{"formula": "ZrAl₃(101)/La₂Hf₂O₇(110)", "xc": "ML-r²SCAN+rVV10 with HSE06 band edges", "remark": "this method failed a lab check", "electron barrier [eV]": 1.8}
{"formula": "Cr₃C(011)/hexagonal Si₃N₄(101̄0)", "xc": "ML-r²SCAN+rVV10 with HSE06 band edges", "remark": "this method failed a lab check", "electron barrier [eV]": 3.3}
{"formula": "Pd(111)/Cu₂GeO₃(010) [Cc], lattice match 2", "xc": "ML-r²SCAN+rVV10 with HSE06 band edges", "remark": "this method failed a lab check", "electron barrier [eV]": 0.6}
{"formula": "NbIr(100)/IrAs₃(110)", "xc": "ML-r²SCAN+rVV10 with HSE06 band edges", "remark": "this method failed a lab check", "electron barrier [eV]": 1.0}